| crystal | space group | method | electrical resistivity at 300 K [μΩ·cm] |
|---|---|---|---|
| Ta2NiSn | Fm-3m, #225 | ML-PBEsol + spin-orbit coupling | 77 |
| Ca2Al4Ir4Ru5 | Cccm, #66 | ML-PBEsol + spin-orbit coupling | 66 |
| ZrNbMo | I4mm, #107 | ML-r²SCAN | 33.2 |
| Al3V2B3Mo | Pca21 | ML-r²SCAN | 43.0 |
| Y2AuZn3Al4 | P-4m2, #115 | ML-r²SCAN | 14.3 |
| Co3Se8 | P4/nmm, #129 | ML-r²SCAN | 105 |
| Fe6NiPt5 | P4/mmm, #123 | ML-PBEsol | 4.9 |
| Y4Mg3Ga6Co2 | P-6m2, #187 | ML-r²SCAN | 69 |
| CrRh4Zn3 | Pmmm, #47 | ML-r²SCAN | 22.7 |
| Mg8Cu3AgPt24W4 | P1, #1 | ML-r²SCAN | 38.3 |
| Cu2NiIn | R3m, #160 | ML-r²SCAN | 6.9 |
| CuZnGa3 | C2/m, #12 | ML-r²SCAN | 14.7 |